Estimated by a model fitted to DFT

SrIn₂O₄ (001) (Pnma) on CdTe (100) (F4̄3m) was studied in ML-predicted r²SCAN+rVV10, where its work of separation W_sep equals 0.7 J/m².
Fm-3m Ir(111) on Pm-3m ScRh3(110) was studied in ML-predicted r²SCAN+rVV10, where its work of separation W_sep equals 4.4 J/m².
Within ML-predicted r²SCAN+rVV10, MoO₂ (001) (P4₂/mnm) on Cu₁₅Si₄ (100) (I4̄3d) is found to have a work of separation W_sep of 2 J/m².
Within ML-predicted r²SCAN+rVV10, ZrN (100) (Fm3̄m) on ZnSe₂ (100) (Pa3̄) (remark: this method failed a lab check: work of separation) is found to have a work of separation W_sep of 1.8 J/m².
Within ML-predicted r²SCAN+rVV10, the ReO₃ (110)–Fe (110) interface (remark: this method has passed no lab check, and failed one on pairs that react) is found to have a work of separation W_sep of 1.5 J/m².
Within ML-predicted r²SCAN+rVV10, NiB (111) (Cmcm) on TaB₂ (101̄2) (P6/mmm) is found to have a work of separation W_sep of 3.6 J/m².
Within ML-predicted r²SCAN+rVV10, P-6m2 WN(10-12) on P4mm BaTiO3(100) (remark: this method failed a lab check: work of separation) is found to have a work of separation W_sep of 3.2 J/m².
Within ML-predicted r²SCAN+rVV10, Ag (100) (Fm3̄m) on Ba₂ZrS₄ (001) (I4/mmm) (remark: this method failed a lab check: work of separation) is found to have a work of separation W_sep of 0.8 J/m².
LaSF (101) (P4/nmm) on BaZrN₂ (001) (P4/nmm) was studied in ML-predicted r²SCAN+rVV10, where its work of separation W_sep equals 0.7 J/m².
ScRh₃ (110) (Pm3̄m) on InTe (110) (Fm3̄m) was studied in ML-predicted r²SCAN+rVV10, where its work of separation W_sep equals 2.6 J/m².
TbN (100) (Fm3̄m) on Fe₂O₃ (0001) (R3̄c) was studied in ML-predicted r²SCAN+rVV10, where its work of separation W_sep equals 2.3 J/m².
Within ML-predicted r²SCAN+rVV10, Ti₂C (100) (Fd3̄m) on Ru (101̄0) (P6₃/mmc) is found to have a work of separation W_sep of 4.5 J/m².
Within ML-predicted r²SCAN+rVV10, ZrO₂ (110) (Fm3̄m) on InI (010) (Cmcm) is found to have a work of separation W_sep of 0.7 J/m².
Within ML-predicted r²SCAN+rVV10, RbBr (110) (Fm3̄m) on GaAsO₄ (011̄2) (P3₁21) is found to have a work of separation W_sep of 0.7 J/m².
TaS₂ (0001) (P6₃/mmc) on ThSe₂ (101) (Pnma) was studied in ML-predicted r²SCAN+rVV10 (remark: this method failed a lab check: work of separation), where its work of separation W_sep equals 0.3 J/m².
Within ML-predicted r²SCAN+rVV10, ScPtSb (110) (F4̄3m) on BaHCl (001) (P4/nmm) is found to have a work of separation W_sep of 0.6 J/m².